GaF3 (space group Pm-3m) was studied in ML-r²SCAN, where its e⁻ polaron binding energy equals 205 meV.
Within ML-r2SCAN+rVV10 and r2SCAN, Ba5As2O2 (space group Ima2) is found to have an e⁻ polaron binding energy of 36 meV.
Within ML-r2SCAN+rVV10 and r2SCAN, Ba2Y6Te8Se2S (space group Cmcm) is found to have an e⁻ polaron binding energy of 31 meV.
Within ML-r²SCAN, ordered AgScSe1.5S0.5 (space group C2) is found to have an e⁻ polaron binding energy of 42 meV.
Within ML-r2SCAN+rVV10 and r2SCAN, ordered Cd0.5Zn0.5Cl2 (space group Pbcn) is found to have an e⁻ polaron binding energy of 65 meV.
GdBi2O4Cl (space group P4/mmm) was studied in ML-r²SCAN, where its e⁻ polaron binding energy equals 70 meV.
Within ML-r²SCAN, HgAu2F8 (space group P4/mcc) is found to have an e⁻ polaron binding energy of 115 meV.
Within ML-r²SCAN, ZnScInO4 (space group Pmmm) is found to have an e⁻ polaron binding energy of 98 meV.
Within ML-r²SCAN, Y4N2O3 (space group C2/m) is found to have an e⁻ polaron binding energy of 137 meV.
Within ML-r²SCAN, Er2Ca2ZrO7 (space group P-421m) is found to have an e⁻ polaron binding energy of 199 meV.
Within ML-r2SCAN+rVV10 and r2SCAN, Ag2Al2TeS3 (space group Pccn) is found to have an e⁻ polaron binding energy of 19 meV.
Within ML-r2SCAN+rVV10 and r2SCAN, Y3SiS2 (space group P-3m1) is found to have an e⁻ polaron binding energy of 39 meV.
Within ML-r²SCAN, BiGaO2Se (space group P4mm) is found to have an e⁻ polaron binding energy of 41 meV.
Within ML-r²SCAN, ordered Ca8Mg0.5Zn0.5N6 (space group P1) is found to have an e⁻ polaron binding energy of 67 meV.
HgZnSiSe4 (space group P21) was studied in ML-r2SCAN+rVV10 and r2SCAN, where its e⁻ polaron binding energy equals 12 meV.
ScNb3S6 (space group P63/mcm) was studied in ML-r²SCAN, where its e⁻ polaron binding energy equals 8 meV.
Within ML-r²SCAN, SrAl2Ge2O8 (space group C2/c) is found to have an e⁻ polaron binding energy of 152 meV.
Within ML-r²SCAN, HoB3O6 (space group Pca21) is found to have an e⁻ polaron binding energy of 348 meV.
As2S3 (space group Cm) was studied in ML-r2SCAN+rVV10 and r2SCAN, where its e⁻ polaron binding energy equals 22 meV.
ordered Sc0.8In0.2N (space group I4/mmm) was studied in ML-r²SCAN, where its e⁻ polaron binding energy equals 62 meV.
Within ML-r²SCAN, YOF (space group R-3) is found to have an e⁻ polaron binding energy of 310 meV.
CaReH9 (space group Cmcm) was studied in ML-r²SCAN, where its e⁻ polaron binding energy equals 137 meV.
Within ML-r²SCAN, Sr2AgLiTe2F2 (space group P-4m2) is found to have an e⁻ polaron binding energy of 44 meV.
La4N2S3 (space group C2/m) was studied in ML-r²SCAN, where its e⁻ polaron binding energy equals 98 meV.